Estimates for ideal, clean interfaces

surrogate r2SCAN+rVV10 gives Fm-3m TiC(100) on R-3m KPrS2(10-14) (remark: this method failed a lab check: work of separation) a work of interfacial separation of 0.7 J/m². surrogate r2SCAN+rVV10 predicts that P63/mcm Zr5Al3C(10-11) on P-4m2 AlInAs2(112) [zincblende (110)] (remark: this method failed a lab check: work of separation) has a work of interfacial separation of 2.05 J/m². surrogate r2SCAN+rVV10 gives α-Ga (111) deposited on orthorhombic K₂Se₃ (100) (remark: this method failed a lab check: work of separation) a work of interfacial separation of 0.94 J/m². surrogate r2SCAN+rVV10 gives C-terminated Ti₃AlC (111) with a Pb (001) overlayer (remark: this method has passed no lab check, and failed one on pairs that react) a work of separation (WoS) of 1.68 J/m². surrogate r2SCAN+rVV10 gives α-Co₂Si (101) deposited on rhombohedral KNdTe₂ (101̄4) (remark: this method failed a lab check: work of separation) a work of interfacial separation of 1.53 J/m². surrogate r2SCAN+rVV10 gives cubic InP (111)B deposited on rhombohedral AlF₃ (0001) a work of interfacial separation of 0.44 J/m². surrogate r2SCAN+rVV10 predicts that cuprite Cu₂O (110) deposited on cubic CdSe (100) has a work of interfacial separation of 1.44 J/m². surrogate r2SCAN+rVV10 gives Pnma MoGe2(100) on I4/mmm Rb2CaH4(001) (remark: this method failed a lab check: work of separation) a work of interfacial separation of 0.55 J/m². surrogate r2SCAN+rVV10 predicts that monoclinic HfO₂ (111) deposited on monoclinic BiS₂ (101̄) has a work of interfacial separation of 0.98 J/m². surrogate r2SCAN+rVV10 predicts that Ta(110) on VN(110) (rock salt structure) (remark: this method has passed no lab check, and failed one on pairs that react) has a work of separation (WoS) of 4.71 J/m². surrogate r2SCAN+rVV10 gives cubic YZn (110) deposited on orthorhombic BaPd (010) a work of interfacial separation of 1.25 J/m². surrogate r2SCAN+rVV10 predicts that cubic YZn (110) deposited on tetragonal Mo₃B₂ (201) has a work of interfacial separation of 3.6 J/m². surrogate r2SCAN+rVV10 predicts that LaInO₃ (001) with a Ti (0001) overlayer (remark: this method failed a lab check: a work of adhesion's change between two substrates) has a work of separation (WoS) of 4.17 J/m². surrogate r2SCAN+rVV10 predicts that face-centered cubic Au (100) deposited on trigonal Ag₂F (101̄0) has a work of interfacial separation of 1.81 J/m². surrogate r2SCAN+rVV10 gives tetragonal TaTe₄ (100) deposited on monoclinic Ta₂Se₃ (101̄) a work of interfacial separation of 0.35 J/m². surrogate r2SCAN+rVV10 predicts that Pm-3m BaNbO3(110) on R-3m NaInSe2(10-14) (remark: this method failed a lab check: work of separation) has a work of interfacial separation of 0.72 J/m². surrogate r2SCAN+rVV10 predicts that cubic LaSn₃ (111) deposited on orthorhombic CrB (021) has a work of interfacial separation of 2.79 J/m². surrogate r2SCAN+rVV10 predicts that P63/mmc Os(10-11) on Fm-3m TaC(100) has a work of interfacial separation of 3.89 J/m². surrogate r2SCAN+rVV10 gives cubic perovskite RbGeI₃ (110) deposited on cubic antiperovskite K₃OI (110) a work of interfacial separation of 0.22 J/m². surrogate r2SCAN+rVV10 gives Pmmn RuB2(001) on Fm-3m Ac(111) a work of interfacial separation of 3.15 J/m². surrogate r2SCAN+rVV10 gives P63/mmc Mo2GaC(10-10) on Cmcm LaRh(010) a work of interfacial separation of 1.82 J/m². surrogate r2SCAN+rVV10 gives trigonal Sc₂C (011̄1) deposited on rutile-type IrO₂ (110) a work of interfacial separation of 6.43 J/m². surrogate r2SCAN+rVV10 gives MAX-phase Ti₂GaN (0001) deposited on orthorhombic FeAl₆ (100) a work of interfacial separation of 3.72 J/m². surrogate r2SCAN+rVV10 predicts that cubic Pd₁₃Te₃ (111) deposited on orthorhombic InS (010) (remark: this method failed a lab check: work of separation) has a work of interfacial separation of 2 J/m². surrogate r2SCAN+rVV10 gives body-centered cubic Mo (111) deposited on tetragonal Zr₂Ni (110) a work of interfacial separation of 4.12 J/m². surrogate r2SCAN+rVV10 gives rhombohedral Y₂C (0001) deposited on cubic CoSi (100) a work of interfacial separation of 3.32 J/m². surrogate r2SCAN+rVV10 predicts that tetragonal Hf₂Ge (101) deposited on body-centered cubic K (100) has a work of interfacial separation of 0.68 J/m². surrogate r2SCAN+rVV10 gives cubic Si (110) deposited on orthorhombic YF₃ (010) a work of interfacial separation of 0.44 J/m². surrogate r2SCAN+rVV10 predicts that rhombohedral B (101̄1) deposited on SnSe (010) (Cmcm) has a work of interfacial separation of 1.69 J/m². surrogate r2SCAN+rVV10 gives Pnma SnS(100) on P42/mnm MgH2(101) a work of interfacial separation of 0.31 J/m². surrogate r2SCAN+rVV10 gives R-3 BiI3(0001) on R-3m TlErS2(0001) a work of interfacial separation of 0.18 J/m². surrogate r2SCAN+rVV10 gives monoclinic TaSe₃ (001) deposited on cubic antiperovskite Na₃OCl (110) (remark: this method failed a lab check: work of separation) a work of interfacial separation of 0.46 J/m².